Estimated by a model fitted to DFT

crystal	space group	system	method	result
AlN	P63mc	Ta migration by the interstitial mechanism, wurtzite, charge +3	surrogate HSE06	migration barrier 1.82 eV
MgO	Fm-3m	vacancy-mediated Ge diffusion, rock-salt, on Mg's site, paired with a vacancy of Mg, charge 0	ML-estimated HSE06	hopping barrier for long-range diffusion 2.57 eV
Si	Fd-3m	Cu on Si moving with a neighbouring V_Si carrying total charge -1, diamond-cubic	ML-HSE06	rate-limiting migration barrier 1.33 eV
LiTaO3	-	+2 state of interstitially diffusing Mn, rhombohedral	ML-estimated r2SCAN	diffusion barrier 1.97 eV
rhombohedral LaAlO3	-	Mo atom at an interstitial site in charge state +1	ML-estimated HSE06	migration energy 1.68 eV
ZnTe	F-43m	Mo in interstitial configuration [+2], zinc-blende	estimated HSE06	migration barrier 1.11 eV
ZrN	Fm-3m	Nb hopping via vacancies, rock-salt, on Zr's site, paired with a vacancy of Zr	estimated r2SCAN	migration barrier 4.43 eV
La2O3	P-3m1	migration of interstitial Br, hexagonal, charge +1	ML-estimated HSE06	migration barrier 1.11 eV